Estimates, from a fitted model

ML-estimated Youngs modulus [GPa]:
YCo4Si2 (Pnnm): 225
Si$_{0.5}$Ga$_{0.5}$: 114
Ta$_{0.9}$Ge$_{3.1}$: 242
Ti$_3$MgC: 207
Pt$_{0.85}$P$_{0.15}$: 137
Ni0.79Cu0.21: 203
Mn$_{2.025}$Cu$_{0.675}$Ga: 147
Nb$_2$P$_{0.9}$As$_{0.1}$O (P6$_3$/mmc): 261
Sc$_{0.17}$Yb$_{1.83}$Si$_2$O$_7$: 189
Al$_{0.922}$Ge$_{0.104}$Ni$_{0.3896}$Pt$_{0.5844}$: 187
SmIrGa: 98
Pt$_{2.72}$Rh$_{1.28}$: 243
Sm$_{0.4}$Ce$_{0.6}$B$_{5.87}$: 281
NaPH2O3: 40.1
Y$_5$Si$_4$: 118
La$_{1.8}$Ce$_{1.2}$Al$_{11}$: 123
BiCoPt: 97
BeH$_2$S$_2$: 28.0
LaSn$_7$ (R$\bar{3}$m): 56
Ti$_{0.2}$Zr$_{0.8}$B$_2$: 523
OBPd: 128
BeSi: 181
Pt0.75Ni0.25Fe: 217
Li$_2$AlNi$_9$: 172